Neural-network predictions for possibly hypothetical materials (not first-principles results)

1. As4BiHg2Ni2S13 in P-1: ML-r2SCAN+rVV10 shear modulus 14.0 GPa
2. glassy La0.66Zr0.26Si0.08O1.67: ML-r2SCAN+rVV10 (remark: a learned potential made the glass) formation energy -3.68 eV per atom
3. Na2SmTaO5 in Cc, (010) surface: ML-r²SCAN surface formation energy 1.05 J/m^2
4. Au3Pd2Sn2 in C2/m: ML-r²SCAN predicted VBM–CBM gap 0.00 eV
5. CrSn5 in Cmmm: ML-r²SCAN ΔH_f 0.18 eV per atom
6. ZnS2 (zinc disulfide) in Pa-3: ML-r²SCAN direction-averaged phonon thermal conductivity of the isotopically pure crystal at room temperature from the Boltzmann transport equation with r2SCAN 2.86 W/m-K
7. Ga2P4Sr3 in C2/c, Si_Ga: ML-DD-RSH-CAM (remark: further charges may be stable) ε(0/−1) − E_v 1.77 eV
8. amorphous In51Ta35Zr14 oxide: ML-r2SCAN+rVV10 (remark: a learned potential made the glass) formation energy -2.60 eV per atom
9. N5Ti5W2 in I4/mmm: ML-r²SCAN ΔH_f -1.49 eV per atom
10. HgRh4Sc3 in R-3m, (0001) facet: ML-r²SCAN surface formation energy 1.68 J/m^2
11. InAs/In0.0625Al0.9375As0.4375P0.5625 heterojunction grown on GaAs(001): ML-HSE06 + spin-orbit coupling (remark: this method failed a lab check) conduction band offset (In0.0625Al0.9375As0.4375P0.5625 relative to InAs) 0.58 eV
12. SbN in P-3m1, (0001) surface: ML-RPBE RPBE adsorption energy of OH 1.08 eV
13. InP(001)–LaIr2 interface: ML-r²SCAN interface energy -0.12 J/m^2
14. Ti2V7W7 in P6/mmm, (10-10) facet: ML-PBEsol surface formation energy 3.10 J/m^2
15. S6ScTa2 in P-31m: ML-r2SCAN+D4 ΔH_f -1.39 eV per atom
16. MgZn5Sc8 in I-4: ML-r²SCAN Drude plasma frequency 1.60 eV
17. IrSiSe3 in R-3, (2-1-13) surface, from the bulk band edges: ML-HSE06 E_vac − E_VBM 5.79 eV
18. Pd in Fm-3m, dilute La solute: ML-r²SCAN impurity solution energy relative to its pure element -2.61 eV
19. a-SiO2/a-HfO2 interface with Ce–Te oxide interlayer (cation ratio 50:50): ML-r²SCAN (remark: a learned potential made the glass; this method failed a lab check; the HfO2 is largely crystalline) V_t shift -0.630 V
20. AlP(001)–RhPb interface: ML-r2SCAN with HSE06 band edges (remark: this method failed a lab check) φ_Bn 0.83 eV
21. Rb2Nb3Pb2Cl7O8 in P1: ML-r²SCAN compression modulus 26.1 GPa
22. glassy La0.81Hf0.19O1.59: ML-r2SCAN+rVV10 (remark: a learned potential made the glass) mass density 6.80 g/cc
23. CaYbH2Cl2 in P4mm: ML-r²SCAN compression modulus 50.1 GPa
24. MgHfAuIn in P4mm, (001) surface: ML-r²SCAN vacuum work function 3.80 eV
25. BeC4Cu4·4H2O in Cmcm: ML-r2SCAN+rVV10 hole mass 1.40 m_0
26. ZnS0.25Se0.5Te0.25/GaAs heterojunction grown on MgS0.125Se0.875(001): ML-HSE06 + spin-orbit coupling (remark: this method failed a lab check) valence band offset (ZnS0.25Se0.5Te0.25 relative to GaAs) -0.63 eV
27. Cr(110) on Ta2C(01−11) (anti-CdI2 structure): ML-r2SCAN+rVV10 (remark: this method failed a lab check) work of separation (WoS) 4.01 J/m^2
28. glassy Mg–Nb–Se (30 at.% Mg, 20 at.% Nb and 50 at.% Se): ML-r2SCAN+rVV10 (remark: a learned potential made the glass) elastic modulus 52.4 GPa
29. F6Fr2LiYb in Fm-3m: ML-r²SCAN predicted VBM–CBM gap 1.08 eV
30. CaNiSn in P4/nmm: ML-r²SCAN (remark: without LO-TO splitting) top zone-centre optical mode 206 cm-1
31. Cu with Rh in solid solution (700 K): ML-r²SCAN Gibbs energy of GB segregation -0.13 eV
32. In0.1875Al0.125Ga0.6875As/In0.125Al0.3125Ga0.5625As0.75P0.25 on GaAs(001): ML-HSE06 + spin-orbit coupling (remark: this method failed a lab check) conduction band offset (In0.125Al0.3125Ga0.5625As0.75P0.25 relative to In0.1875Al0.125Ga0.6875As) 0.36 eV